| Compound | Symmetry | Case | Functional | Migration energy [eV] |
|---|---|---|---|---|
| monoclinic ZrKSe₂F | P2₁/m, monoclinic | F diffusion via vacancies, ion charge: -1, path: the easiest | ML-r2SCAN+rVV10 on a learned potential's paths | 0.9 |
| monoclinic V₅As₆ | C2/m, monoclinic | As diffusion via vacancies, path: the easiest | ML-r2SCAN+rVV10 on a learned potential's paths | 1.4 |
| hexagonal V₃O₄ | P6₃/m, hexagonal | O diffusion via vacancies, path: the easiest | ML-r2SCAN on a learned potential's paths | 1.3 |
| CsKGeSe4 | Pmc21 | Ge migration by the vacancy mechanism, charge: 3, path: the easiest | ML-HSE06 on a learned potential's paths | 0.9 |
| tetragonal Zn₅TeSe₄ | I4̄, tetragonal | Se diffusion via vacancies, ion charge: -2, path: the easiest | ML-r2SCAN on a learned potential's paths | 1.6 |
| orthorhombic Pb₅P₂Te₈ | Pmma, orthorhombic | Te diffusion via vacancies, path: the easiest | ML-r2SCAN+rVV10 on a learned potential's paths | 0.8 |
| pyrochlore Sn₂La₂O₇ | - | La diffusion via vacancies, ion charge: 3, path: the easiest | ML-r2SCAN on a learned potential's paths | 2.9 |
| rhombohedral Nb₃TaCs₄O₁₂ | R3, rhombohedral | Cs diffusion via vacancies, ion charge: 1, path: the easiest | ML-HSE06 on a learned potential's paths | 0.8 |
| MgMoC2 | P63/mmc | Mg migration by the vacancy mechanism, charge: 2, path: the easiest | ML-r2SCAN on a learned potential's paths | 0.9 |
| orthorhombic TaLa₃O₇ | C222₁, orthorhombic | La diffusion via vacancies, ion charge: 3, path: the easiest | ML-r2SCAN on a learned potential's paths | 2.0 |
| tetragonal SnPd₂BaAs | P4/nmm, tetragonal | migration of the As interstitial, path: the easiest | ML-r2SCAN on a learned potential's paths | 0.5 |
| Zn2CoTa2O8 | C2/c | Zn migration by the interstitial mechanism, charge: 2, path: the easiest | ML-HSE06 on a learned potential's paths | 0.9 |